Surrogate-model predictions for possibly hypothetical materials (not calculations).

With ML-r2SCAN+rVV10, we obtain for InSbTe₃ (space group Pnma, #62) a mh* of 0.74 mₑ.
Calculations on Y4Fe12Cu2O31 (space group I4mm) with ML-r2SCAN+U yield a mh* of 3.13 mₑ.
Calculations on Zr₅Mg₂Br₁₆Cl₂ (space group P2₁/m, #11) with ML-r2SCAN+rVV10 yield a mh* of 4.8 mₑ.
With ML-r2SCAN+rVV10, we obtain for HgCs₄Cl₆ (space group P4/mnc, #128) a mh* of 3.12 mₑ.
Calculations on Sr₄As₂S (space group Fd3̄m, #227) with ML-r2SCAN+rVV10 yield a mh* of 3.7 mₑ.
With ML-r2SCAN+rVV10, we obtain for LaCs₃PSe₇ (space group P1̄, #2) a mh* of 3.8 mₑ.
Calculations on Ni₂ZnCaSrBaF₁₂ (space group Pm, #6) with ML-r2SCAN+U yield a mh* of 13.8 mₑ.
Calculations on PuK₃F₈ (space group I4/mmm, #139) with ML-r2SCAN yield a mh* of 22.4 mₑ.
With ML-r2SCAN, we obtain for Cu2TeHfS4 (space group I-42m) a mh* of 1.25 mₑ.
Calculations on BiK₂H₅ (space group P4/mmm, #123) with ML-r2SCAN yield a mh* of 0.322 mₑ.
With ML-r2SCAN+rVV10, we obtain for (H₃O)Cl·5H₂O (space group Pbcm, #57) a mh* of 11.9 mₑ.
Calculations on NiMgSb₂O₇ (space group P1̄, #2) with ML-r2SCAN+U yield a mh* of 7.9 mₑ.
With ML-r2SCAN+rVV10, we obtain for Rb3Zr3P7S25 (space group P63) a mh* of 6.3 mₑ.
Calculations on SrNi2(PO4)2 (space group I222) with ML-r2SCAN+U yield a mh* of 6.8 mₑ.
With ML-r2SCAN, we obtain for NbInMgO₅ (space group C2/c, #15) a mh* of 3.22 mₑ.
With ML-r2SCAN, we obtain for spinel Sn₂GeN₄ a mh* of 1.16 mₑ.
With ML-r2SCAN+rVV10, we obtain for TlAgB2Cl8 (space group R-3) a mh* of 5.7 mₑ.
With ML-r2SCAN+rVV10, we obtain for Sr₆Br₇Cl₅ (space group Amm2, #38) a mh* of 2.87 mₑ.
Calculations on Li3Co2O2(PO4)2 (space group P-1) with ML-r2SCAN+U yield a mh* of 5.1 mₑ.
Calculations on Bi₃O₂Te₂Cl (space group C2/m, #12) with ML-r2SCAN+rVV10 yield a mh* of 0.58 mₑ.
With ML-r2SCAN+U, we obtain for SnMnCl₆ (space group P1̄, #2) a mh* of 5.9 mₑ.
With ML-r2SCAN+U+rVV10, we obtain for SnMnTlF₆ (space group P312, #149) a mh* of 3.5 mₑ.
With ML-r2SCAN+U+rVV10, we obtain for HgCuTl₂Cl₆ (space group C2/m, #12) a mh* of 3.06 mₑ.
With ML-r2SCAN, we obtain for AlCoO₃ (space group C2/m, #12) a mh* of 5.1 mₑ.
With ML-r2SCAN+U, we obtain for CoLi₂Cl₃F (space group Cm, #8) a mh* of 4.4 mₑ.
With ML-r2SCAN, we obtain for YPS₄ (space group I4₁/acd, #142) a mh* of 1.88 mₑ.
With ML-r2SCAN, we obtain for HgAu2SiSe2S2 (space group P-1) a mh* of 0.85 mₑ.
With ML-r2SCAN+rVV10, we obtain for C₆H₈ZnN₁₀O₂ (space group P1̄, #2) a mh* of 10.2 mₑ.
Calculations on C₂O₃S₃ (space group P2₁/c, #14) with ML-r2SCAN+rVV10 yield a mh* of 4.6 mₑ.
With ML-r2SCAN+rVV10, we obtain for Y3GaSe6 (space group Cmc21) a mh* of 0.73 mₑ.
Calculations on PtCs₂Cl₃F (space group Amm2, #38) with ML-r2SCAN+rVV10 yield a mh* of 8.8 mₑ.
Calculations on GaLuY₃S₂O₆ (space group P2₁, #4) with ML-r2SCAN yield a mh* of 2.61 mₑ.